Estimated by a model fitted to DFT

When Fm-3m Co2MnSi(111) on P63/mmc Lu(0001) is calculated with ML-r2SCAN+rVV10, the interface separation energy is 4.15 J m-2.

We ran ML-r2SCAN+rVV10 on a film of LaPt2(100) (Fd-3m) on YP(100) (Fm-3m) and found that its interface separation energy is 1.78 J m-2.

When a film of Pt3Te4(0001) (R-3m) on Te2O5(100) (P21) is calculated with ML-r2SCAN+rVV10 (remark: this method failed a lab check: work of separation), the interface separation energy is 0.68 J m-2.

We ran ML-r2SCAN+rVV10 on a film of Al2O3(01-12) (R-3c) on K2S(110) (Fm-3m) and found that its interface separation energy is 0.64 J m-2.

We ran ML-r2SCAN+rVV10 on a film of AcH2(110) (Fm-3m) on Ta(110) (Im-3m) and found that its interface separation energy is 1.71 J m-2.

We ran ML-r2SCAN+rVV10 on a film of HfB2(10-11) (P6/mmm) on LaSF(001) (P4/nmm) (remark: this method failed a lab check: work of separation) and found that its interface separation energy is 1.42 J m-2.

When a film of W2B(001) (I4/mcm) on Pt2Si(112) (I4/mmm) is calculated with ML-r2SCAN+rVV10, the interface separation energy is 4.57 J m-2.

We ran ML-r2SCAN+rVV10 on P63/mmc Be(10-11) on R-3m B6As(10-11) (remark: this method failed a lab check: work of separation) and found that its interface separation energy is 2.63 J m-2.

We ran ML-r2SCAN+rVV10 on I4/mmm Ca4P2O(101) on P63mc PbI2(0001) and found that its interface separation energy is 0.41 J m-2.

When a film of Zr3Al3C5(0001) (P63/mmc) on Mn2Au(103) (I4/mmm) is calculated with ML-r2SCAN+rVV10, the interface separation energy is 2.51 J m-2.

We ran ML-r2SCAN+rVV10 on a film of Pd3Sn(100) (Pm-3m) on Cu(110) (Fm-3m) and found that its interface separation energy is 3.42 J m-2.

We ran ML-r2SCAN+rVV10 on a film of ZrO2(100) (Pca21) on HfO2(100) (Pca21) and found that its interface separation energy is 3.39 J m-2.

We ran ML-r2SCAN+rVV10 on a film of ZnSe(110) (F-43m) on Bi4Si3O12(110) (I-43d) and found that its interface separation energy is 0.45 J m-2.

When a film of CuAl(001) (C2/m) on AlAs(100) (F-43m) is calculated with ML-r2SCAN+rVV10 (remark: this method failed a lab check: work of separation), the interface separation energy is 1.8 J m-2.

We ran ML-r2SCAN+rVV10 on a film of CaTi2O4(001) (Cmcm) on Ta2Si(101) (I4/mcm) and found that its interface separation energy is 2.5 J m-2.

When Pm-3m Cu3Au(100) on Fm-3m ScSb(100) is calculated with ML-r2SCAN+rVV10, the interface separation energy is 2.04 J m-2.